# ML estimates for materials that may not exist

Q: What does ML-r²SCAN with HSE06's shift give for amorphous Al44Mg25Ba20Fe11 oxide (remark: a learned potential made the glass; this method failed a lab check)?
A: The predicted Tauc gap energy ET is 4.7 eV.

Task: estimate the ML-DFT (r2SCAN) result for 87.3SiO2·11.2HfO2·1.5P2O5 glass (remark: a learned potential made the glass).
Answer: total dielectric constant (electronic + ionic) 4.6